Rough figures, taken from calculations and perturbed at random

{"formula": "monoclinic HfO2", "case": "interstitial H next to interstitial O", "xc": "approximate HSE06", "binding energy (positive if they attract) (between neutral defects) [eV]": 3.05}